Surrogate-model predictions for possibly hypothetical materials (not first-principles results):

crystal  functional  remark  result
junction between KSbO3 and CaSnO3 on a (001) SrTiO3 substrate  an ML model of a dielectric-dependent hybrid with spin–orbit coupling  this method failed a lab check  band offset VBM(KSbO3) − VBM(CaSnO3) 0.26 eV
junction between CaHfO3 and SrTiO3 on a (001) KTaO3 substrate  an ML model of a dielectric-dependent hybrid with spin–orbit coupling  this method failed a lab check  band offset VBM(CaHfO3) − VBM(SrTiO3) -0.74 eV
SrSnO3/Ba0.5Ca0.5Sn0.75Ti0.25O3 on GdScO3(001)  an ML model of a dielectric-dependent hybrid with spin–orbit coupling  this method failed a lab check  band offset VBM(SrSnO3) − VBM(Ba0.5Ca0.5Sn0.75Ti0.25O3) -0.20 eV
junction between LaYO3 and La0.5Bi0.5In0.5Y0.5O3 on a (001) BaZrO3 substrate  an ML model of a dielectric-dependent hybrid with spin–orbit coupling  this method failed a lab check  band offset VBM(LaYO3) − VBM(La0.5Bi0.5In0.5Y0.5O3) -0.61 eV
junction between Sr0.5Pb0.5Zr0.75Ti0.25O3 and KTaxNb1−xO3 (x = 0.25) on a (001) LSAT substrate  an ML model of a dielectric-dependent hybrid with spin–orbit coupling  this method failed a lab check  band offset VBM(Sr0.5Pb0.5Zr0.75Ti0.25O3) − VBM(KTa0.25Nb0.75O3) 1.25 eV
KNbO3/Na0.5Ag0.5Nb0.25Sb0.75O3 on PrScO3(001)  an ML model of a dielectric-dependent hybrid with spin–orbit coupling  this method failed a lab check  band offset VBM(KNbO3) − VBM(Na0.5Ag0.5Nb0.25Sb0.75O3) -0.17 eV
junction between PbTixGe1−xO3 (x = 0.25) and CaSnO3 on a (001) PbSnO3 substrate  an ML model of a dielectric-dependent hybrid with spin–orbit coupling  this method failed a lab check  band offset VBM(PbTi0.25Ge0.75O3) − VBM(CaSnO3) 1.53 eV
junction between NaSbO3 and KxAg1−xTaO3 (x = 0.5) on a (001) LSAT substrate  an ML model of a dielectric-dependent hybrid with spin–orbit coupling  this method failed a lab check  band offset VBM(NaSbO3) − VBM(K0.5Ag0.5TaO3) -1.28 eV
β-Al1.25In0.5Ga0.25O3/β-Al0.5In0.5GaO3 on β-Ga2O3(010)  an ML model of a dielectric-dependent hybrid with spin–orbit coupling  this method failed a lab check  band offset VBM(β-Al1.25In0.5Ga0.25O3) − VBM(β-Al0.5In0.5GaO3) -0.35 eV
junction between β-Al1.25In0.5Ga0.25O3 and β-Al0.75In0.5Ga0.75O3 on a (001) β-AlIn0.25Ga0.75O3 substrate  an ML model of a dielectric-dependent hybrid with spin–orbit coupling  this method failed a lab check  band offset VBM(β-Al1.25In0.5Ga0.25O3) − VBM(β-Al0.75In0.5Ga0.75O3) -0.23 eV
junction between β-(InxGa1−x)2O3 (x = 0.125) and β-Al0.25In0.25Ga1.5O3 on a (−201) β-In0.5Ga1.5O3 substrate  an ML model of a dielectric-dependent hybrid with spin–orbit coupling  this method failed a lab check  band offset VBM(β-In0.25Ga1.75O3) − VBM(β-Al0.25In0.25Ga1.5O3) -0.01 eV
junction between β-Al0.5In0.25Ga1.25O3 and β-(AlxGa1−x)2O3 (x = 0.75) on a (010) β-AlIn0.25Ga0.75O3 substrate  an ML model of a dielectric-dependent hybrid with spin–orbit coupling  this method failed a lab check  band offset VBM(β-Al0.5In0.25Ga1.25O3) − VBM(β-Al1.5Ga0.5O3) 0.25 eV
junction between BiInO3 and YxBi1−xScO3 (x = 0.5) on a (001) La0.5Bi0.5ScO3 substrate  an ML model of a dielectric-dependent hybrid with spin–orbit coupling  this method failed a lab check  band offset VBM(BiInO3) − VBM(Y0.5Bi0.5ScO3) 0.01 eV
junction between β-(YxGa1−x)2O3 (x = 0.25) and β-(AlxGa1−x)2O3 (x = 0.125) on a (001) β-Al0.5Ga1.5O3 substrate  an ML model of a dielectric-dependent hybrid with spin–orbit coupling  this method failed a lab check  band offset VBM(β-Y0.5Ga1.5O3) − VBM(β-Al0.25Ga1.75O3) 0.00 eV
junction between Ba0.5Ca0.5Hf0.25Sn0.75O3 and SrSnxTi1−xO3 (x = 0.25) on a (001) KTaO3 substrate  an ML model of a dielectric-dependent hybrid with spin–orbit coupling  this method failed a lab check  band offset VBM(Ba0.5Ca0.5Hf0.25Sn0.75O3) − VBM(SrSn0.25Ti0.75O3) -0.69 eV
junction between SrSnO3 and BaxCa1−xSnO3 (x = 0.5) on a (001) SrZrO3 substrate  an ML model of a dielectric-dependent hybrid with spin–orbit coupling  this method failed a lab check  band offset VBM(SrSnO3) − VBM(Ba0.5Ca0.5SnO3) 0.03 eV
junction between β-Al0.5In0.25Ga1.25O3 and β-(AlxGa1−x)2O3 (x = 0.625) on a (−201) β-AlGaO3 substrate  an ML model of a dielectric-dependent hybrid with spin–orbit coupling  this method failed a lab check  band offset VBM(β-Al0.5In0.25Ga1.25O3) − VBM(β-Al1.25Ga0.75O3) 0.53 eV
junction between KTaO3 and PbSnxTi1−xO3 (x = 0.5) on a (001) KTaO3 substrate  an ML model of a dielectric-dependent hybrid with spin–orbit coupling  this method failed a lab check  band offset VBM(KTaO3) − VBM(PbSn0.5Ti0.5O3) -0.95 eV
junction between PbTiO3 and PbZrxTi1−xO3 (x = 0.25) on a (001) KNb0.5Sb0.5O3 substrate  an ML model of a dielectric-dependent hybrid with spin–orbit coupling  this method failed a lab check  band offset VBM(PbTiO3) − VBM(PbZr0.25Ti0.75O3) 0.09 eV
junction between SrxCa1−xTiO3 (x = 0.5) and AgTaxSb1−xO3 (x = 0.25) on a (001) SrTi0.75Ge0.25O3 substrate  an ML model of a dielectric-dependent hybrid with spin–orbit coupling  this method failed a lab check  band offset VBM(Sr0.5Ca0.5TiO3) − VBM(AgTa0.25Sb0.75O3) -0.28 eV
junction between LaScxY1−xO3 (x = 0.75) and LaAlxY1−xO3 (x = 0.5) on a (001) LaScO3 substrate  an ML model of a dielectric-dependent hybrid with spin–orbit coupling  this method failed a lab check  band offset VBM(LaSc0.75Y0.25O3) − VBM(LaAl0.5Y0.5O3) -0.02 eV
β-Al0.75Ga1.25O3/β-Al1.25In0.25Ga0.5O3 on β-Al0.5Ga1.5O3(001)  an ML model of a dielectric-dependent hybrid with spin–orbit coupling  this method failed a lab check  band offset VBM(β-Al0.75Ga1.25O3) − VBM(β-Al1.25In0.25Ga0.5O3) 0.13 eV
junction between LaxY1−xScO3 (x = 0.5) and NaTaxSb1−xO3 (x = 0.5) on a (001) Ba0.5Sr0.5TiO3 substrate  an ML model of a dielectric-dependent hybrid with spin–orbit coupling  this method failed a lab check  band offset VBM(La0.5Y0.5ScO3) − VBM(NaTa0.5Sb0.5O3) 0.47 eV
junction between β-Al1.25In0.25Ga0.5O3 and β-(AlxGa1−x)2O3 (x = 0.75) on a (010) β-Al0.25Ga1.75O3 substrate  an ML model of a dielectric-dependent hybrid with spin–orbit coupling  this method failed a lab check  band offset VBM(β-Al1.25In0.25Ga0.5O3) − VBM(β-Al1.5Ga0.5O3) -0.01 eV